compound	functional	remark	static relative permittivity
As-S-Ge glass (32 at.% S and 6 at.% Ge, balance As)	ML-r2SCAN	a learned potential made the glass	11.2